Estimates, from a fitted model

compound | ML-estimated elastic constant C11 [GPa]
Ge0.95Si0.05O2: 103
Nb0.3Ti0.6693Mn0.0207Cr2.01: 302
Zr0.06Kr0.94: 6.7
Pr3Ge4Ni29B10: 274
NiPb3As2O9: 116
Na0.8InAg0.2Se2: 46.5
RbH2SbO4 [I-42d]: 85
CaIF: 66
NaBr0.95I0.05: 38.8
RbPt3: 182
LiCaF3: 133
antimony pentafluoride: 34.5
MoRb2F6: 39.7
Al0.72Sn0.08Co6.32W0.88: 276
NbWTa [Im-3m]: 331
YbKCl4: 40.3
Ir2CoCa2F15: 30.5
Ti0.982Ta0.0236Nb0.0944Al0.9 [P4/mmm, No. 123]: 183
MnAlAg2: 108
PO: 29.3
MgHo4TeS6: 103